# ML estimates for real and hypothetical materials

Formula & Space group & Case & Method & Result \\
\hline
Mn2Co7Si3 & #164 & (01-13)-oriented surface & ML-RPBE & DFT-RPBE adsorption energy E_ads of N -0.7 eV \\
Mn13Si2 & #2 & (-111)-oriented surface & ML-r²SCAN & r²SCAN adsorption energy of OH -1.4 eV \\
LaNiO3 & P-62c & (10-12) surface & ML-RPBE & DFT-RPBE adsorption energy E_ads of N 1.6 eV \\
LaTe2 & #28 & (111)-oriented surface & ML-RPBE & DFT-RPBE adsorption energy E_ads of N 1.3 eV \\
Mn2Au6Al & #136 & (110)-oriented surface & an ML model of the study of adsorption in HSE06 (starting from r2SCAN's structures) & ΔE_ads(CO) at the HSE06 level -0.5 eV \\
YbPS4 & #142 & (104)-oriented surface & an ML model of the study of adsorption in HSE06 (starting from r2SCAN's structures) & HSE06 adsorption energy of O 1.8 eV \\
SrCoAl4 & #151 & (10-10)-oriented surface & ML-r²SCAN & r²SCAN adsorption energy of CH3 0.0 eV \\
Ni2CoS3 & #166 & (01-15)-oriented surface & ML-RPBE & DFT-RPBE adsorption energy E_ads of S 0.2 eV \\